This document contains no calculations or measurements, only machine-learned estimates of what each named method would give. Some random noise has been added.

The estimated HSE06 number for the neutral binding energy (referenced to the two isolated neutral defects, positive if pairing is favoured) of substitutional Au on the Mo site in the first coordination shell of the vanadium adatom in 1L MoSe2 is 2.9 eV.
Note on the Sb-Ag pair (Sb(P)–Ag(In)) in zinc blende InP (F-43m): binding energy (positive if they attract) (between neutral defects) with estimated HSE06 is about 0.8 eV.
Note that the estimated HSE06 binding energy (neutral pair from neutral constituents, energy cost of separating the pair) for the tantalum–tungsten complex (Ta(Sn)–Wᵢ) in cassiterite (stannic oxide) is 0.12 eV.
The binding energy of the complex (energy released on pairing) for neutral pair from neutral constituents obtained with estimated HSE06 for a tellurium substitutional on carbon next to titanium in an interstitial position in 4H-SiC is -0.3 eV.
Q: What is the estimated HSE06 complex binding energy (neutral pair from neutral constituents, positive if bound) for a vacancy of Cd next to Re on Cd's site in zinc-blende CdTe (F-43m)? A: 1.31 eV.
Entry for substitutional sodium on the aluminum site paired with a hafnium interstitial defect (Na(Al)–Hf(i)) in corundum (Al2O3): estimated HSE06 E_bind for neutral defects (isolated defects minus complex) = about 10.4 eV.
In the estimated HSE06 description of an arsenic–iron defect pair (As$_\text{O}$–Fe$_\text{Sn}$) in tetragonal SnO, the binding energy (neutral defects, energy cost of separating the pair) is 0.4 eV.
Density functional theory with estimated HSE06 puts the binding energy E_b for neutral pair from neutral constituents (energy cost of separating the pair) for a complex of Co in an interstitial position and Pd in an interstitial position in 3C-SiC (F-43m, #216) at 2.4 eV.
System: the complex formed by a Nb interstitial and a S interstitial in GaSb; functional: estimated HSE06; binding energy for neutral defects (positive if bound): 0.65 eV.
System: substitutional cadmium on the calcium site adjacent to substitutional silicon on the fluorine site in fluorite CaF2; functional: estimated HSE06; binding energy (positive if bound) for neutral defects: about 0.7 eV.
